{"compound": "tetragonal TlGa2S", "space_group": "P4/mmm, No. 123", "method": "ML-r2SCAN+rVV10", "enthalpy of formation [eV atom⁻¹]": -0.18}
{"compound": "amorphous Sn-doped SiO2 (4 cation % Sn)", "method": "ML-r2SCAN with HSE06's shift", "remark": "a learned potential made the glass; this method failed a lab check", "estimated Tauc gap [eV]": 6.11}
{"compound": "orthorhombic Ba3AlAsS7", "space_group": "Pnma, No. 62", "system": "(102) surface", "method": "ML-r2SCAN+rVV10", "surface energy [J/m2]": 0.53}
{"compound": "Cu3NbS4 (110) on MgSiN2 (010), fit 2", "method": "ML-r2SCAN+rVV10 with HSE06 band edges", "valence band offset of Cu3NbS4 with respect to MgSiN2 [eV]": 0.92}
{"compound": "R-3m LiPb(10-11) on P63mc ZnS(0001)A", "method": "ML-r2SCAN+rVV10 with HSE06 band edges", "remark": "this method failed a lab check", "E_c − E_F at the interface [eV]": 1.26}
{"compound": "tetragonal Ca2ZnAl7", "space_group": "P4mm, No. 99", "method": "ML-DFT (r2SCAN)", "estimated E_gap [eV]": 0.00}
{"compound": "monoclinic NaAsSiO5", "space_group": "C2/c, No. 15", "method": "ML-DFT (r2SCAN)", "electronic part of the relative permittivity at the r²SCAN level": 3.13}
{"compound": "tetragonal LaBiS2Te", "space_group": "I4mm, No. 107", "method": "ML-DFT (r2SCAN)", "remark": "without LO-TO splitting", "highest phonon wavenumber at q = 0 (without LO–TO splitting) [cm^-1]": 253}
{"compound": "C8H3BrO4Ti", "space_group": "P21/c", "method": "ML-r2SCAN+rVV10", "shear modulus G [GPa]": 7.1}
{"compound": "a-Sr-Te (42 at.% Te, balance Sr)", "method": "ML-r2SCAN+rVV10", "remark": "a learned potential made the glass", "formation energy relative to the pure elements [eV atom⁻¹]": -1.31}
{"compound": "rhombohedral Li2CaAs2O7", "space_group": "R32, No. 155", "method": "ML-DFT (r2SCAN)", "hole mass [m_e]": 5.7}
{"compound": "a-Te-Se (27 at.% Se, balance Te)", "method": "ML-r2SCAN+D3", "remark": "a learned potential made the glass", "energy of formation (E_form) [eV atom⁻¹]": 0.10}
{"compound": "tetragonal BaCa3Sb2O", "space_group": "I4mm, No. 107", "method": "ML-r2SCAN+rVV10", "compression modulus [GPa]": 47.4}
{"compound": "LaScPd2", "space_group": "Amm2", "method": "ML-DFT (r2SCAN)", "compression modulus [GPa]": 84}
{"compound": "hexagonal SrPd6Ga4", "space_group": "P-6m2, No. 187", "system": "neutral gallium monovacancy, Ga-rich", "method": "ML-DFT (r2SCAN)", "E_form [eV]": 1.90}
{"compound": "C4HCl2NS2", "space_group": "P21/c", "method": "ML-r2SCAN+rVV10", "electron effective mass m* [m_e]": 4.2}